Estimates, from a fitted model

# ML-estimated fundamental band gap [electron-volts]; ML-estimated bulk modulus K [GPa]; ML-estimated rigidity [GPa]
Zn1.84Cd1.16P2: 1.05 69 30
Al₃.₈₉C₂.₆₉N₀.₃₁: 2.23 170 110
RbNb₂ZrSe₁₀ (Pc): 1.19 23 13
Be4In2S7: 3.14 64 34
CuGa0.08In0.92Te2: 1.01 43 20
Ge₃BiSbS₆: 1.31 32 18
CoCd₄Te₅: 1.34 40 15
PrTiPO₆: 3.53 120 59
Cd₀.₉₉₇Ga₀.₀₀₃O: 2.44 150 49
Na₃Nd(SbS₄)₂: 2.07 26 13
La₅V₀.₈Sb₁.₂O₉Cl₃: 2.48 80 35
Nb₁₁(CoO₆)₅: 2.31 170 70
K₂ZnGeS₄: 3.44 26 14
SrHfTe₃: 0.62 43 22
PbTe₀.₉₅Ag₀.₀₅: 0.31 40 22
Ce₂CuRbSe₄ (Cmcm): 1.55 38 19
PbClN: 2.84 39 16
Li₀.₉K₀.₁BrO₃: 5.67 27 17
BrO4Tm3 (C2/c): 5.59 100 47
ZnLu₂S₄ (Fd3̄m): 2.51 78 32
La₈Nb₆.₁₃Ta₀.₈₇Se₂₂ (Ccc2): 0.48 73 34
InOCl: 4.07 37 22
Li₂PTe₃: 1.35 21 10
Ag1.22Cu1.78PS4: 2.42 78 25